Estimates for ideal, clean interfaces

estimated r²SCAN+rVV10 predicts that Ca3SnO(110)/PrSF(001) has an interfacial work of separation of 0.87 J/m^2.

estimated r²SCAN+rVV10 gives MoC(10-10)/Ni3N(11-21) an interfacial work of separation of 4.33 J/m^2.

estimated r²SCAN+rVV10 predicts that Sr3SnO(100)/BiGaO3(100) (remark: this method failed a lab check: work of separation) has an interfacial work of separation of 2.09 J/m^2.

estimated r²SCAN+rVV10 predicts that Sc5Si3(0001)/cubic ZnS(111)A (remark: this method failed a lab check: work of separation) has an interfacial work of separation of 2.3 J/m^2.

estimated r²SCAN+rVV10 gives TiS3(001)/ZnSe(110) an interfacial work of separation of 0.23 J/m^2.

estimated r²SCAN+rVV10 predicts that Pd(111)/LaCuOSe(101) (remark: this method failed a lab check: work of separation) has an interfacial work of separation of 1.74 J/m^2.

estimated r²SCAN+rVV10 gives Pd2B(110)/TlI(001) (remark: this method failed a lab check: work of separation) an interfacial work of separation of 0.99 J/m^2.

estimated r²SCAN+rVV10 predicts that Cu3Ge(001)/WN(10-10) has an interfacial work of separation of 1.27 J/m^2.

estimated r²SCAN+rVV10 predicts that K(110)/TaO2(110) has an interfacial work of separation of 0.92 J/m^2.

estimated r²SCAN+rVV10 gives Pb(111) in contact with Hf-terminated orthorhombic perovskite-type SrHfO3(010) (remark: this method failed a lab check: a work of adhesion's change between two substrates) an interfacial work of separation of 0.62 J/m^2.

estimated r²SCAN+rVV10 gives Sr(001) in contact with orthorhombic perovskite-type LaScO3(001) (remark: this method failed a lab check: a work of adhesion's change between two substrates) an interfacial work of separation of 0.8 J/m^2.

estimated r²SCAN+rVV10 predicts that Cu(111) in contact with rock salt-type NbC(001) (remark: this method has passed no lab check, and failed one on pairs that react) has an interfacial work of separation of 2.39 J/m^2.

estimated r²SCAN+rVV10 predicts that C2/c NdB3O6(10-1) on I-42m Cu2CdGeSe4(001) has an interfacial work of separation of 0.36 J/m^2.

estimated r²SCAN+rVV10 predicts that NiAl(110) on Ti-ended CaTiO3(010) (orthorhombic perovskite structure) (remark: this method failed a lab check: a work of adhesion's change between two substrates) has an interfacial work of separation of 1.11 J/m^2.

estimated r²SCAN+rVV10 gives P4/mmm CoPt(100) on Pnma CaTiO3(001) (remark: this method failed a lab check: work of separation) an interfacial work of separation of 1.65 J/m^2.

estimated r²SCAN+rVV10 predicts that NbP(001)/Ca(111) has an interfacial work of separation of 2.26 J/m^2.

estimated r²SCAN+rVV10 gives LiBr(100)/HfPdSn(100) an interfacial work of separation of 0.56 J/m^2.

estimated r²SCAN+rVV10 gives YNiSb(110)/GaP(110) an interfacial work of separation of 1.49 J/m^2.

estimated r²SCAN+rVV10 predicts that I4/mmm Pt2Si(101) on Cmcm LaRh(010) has an interfacial work of separation of 2.52 J/m^2.

estimated r²SCAN+rVV10 gives Os(10-10)/Mo2N(100) an interfacial work of separation of 4.69 J/m^2.

estimated r²SCAN+rVV10 predicts that Hf2Te(001)/MoP(10-11) has an interfacial work of separation of 2.18 J/m^2.

estimated r²SCAN+rVV10 predicts that I4/mcm TlInTe2(110) on I-42d AgAlSe2(110) has an interfacial work of separation of 0.81 J/m^2.

estimated r²SCAN+rVV10 gives Ag(111)/Sb2Te3(0001) (remark: this method failed a lab check: work of separation) an interfacial work of separation of 0.82 J/m^2.

estimated r²SCAN+rVV10 gives MnO2(100)/c-BN(110) an interfacial work of separation of 0.94 J/m^2.

estimated r²SCAN+rVV10 predicts that CrB4(001)/Li2Se(111) (remark: this method failed a lab check: work of separation) has an interfacial work of separation of 0.89 J/m^2.

estimated r²SCAN+rVV10 gives Hf(0001) in contact with CuAl2-type W2B(101) (remark: this method has passed no lab check, and failed one on pairs that react) an interfacial work of separation of 5.28 J/m^2.

estimated r²SCAN+rVV10 predicts that Ir3Si(001)/LaCu2(0001) has an interfacial work of separation of 3.84 J/m^2.

estimated r²SCAN+rVV10 gives Fm-3m TiN(100) on Fd-3m MgSc2S4(100) (remark: this method failed a lab check: work of separation) an interfacial work of separation of 0.81 J/m^2.

estimated r²SCAN+rVV10 predicts that IrO2(101)/Rh2P(111) has an interfacial work of separation of 2.15 J/m^2.

estimated r²SCAN+rVV10 gives Ca(111)/Sr2NI(0001) (remark: this method failed a lab check: work of separation) an interfacial work of separation of 0.51 J/m^2.

estimated r²SCAN+rVV10 gives Ni(111) in contact with orthorhombic perovskite-type LaGaO3(120) (remark: this method failed a lab check: a work of adhesion's change between two substrates) an interfacial work of separation of 1.54 J/m^2.

estimated r²SCAN+rVV10 gives FeSn(0001)/BeO(0001)A (remark: this method failed a lab check: work of separation) an interfacial work of separation of 2.76 J/m^2.